Estimated by a model fitted to DFT

Q: What does ML-estimated r²SCAN+rVV10 give for R-3m Ti5Al2C3(0001) grown on Pnma PdGe(011)?
A: The work of separation is 3.51 J/m².

Task: estimate the ML-estimated r²SCAN+rVV10 result for Pm-3m LuPd(111) grown on C2/m CoGe(110).
Answer: work of separation 3.14 J/m²

Q: What does ML-estimated r²SCAN+rVV10 give for P-4m2 Si3Ge(112) [diamond structure (110)] on P21/m ZrSe3(001)?
A: The work of separation is 0.66 J/m².

Task: estimate the ML-estimated r²SCAN+rVV10 result for P63/mmc NiSb(10-11) grown on P63/mmc Ti(10-10).
Answer: work of separation 3.93 J/m²

Task: estimate the ML-estimated r²SCAN+rVV10 result for Fm-3m TaC(100) grown on Pmmn Cu3Ge(001).
Answer: work of separation 1.93 J/m²

Q: What does ML-estimated r²SCAN+rVV10 give for C2/m TaSb2(20-1) grown on C2/c SrGa4O7(100) (remark: this method failed a lab check: work of separation)?
A: The work of separation is 1.07 J/m².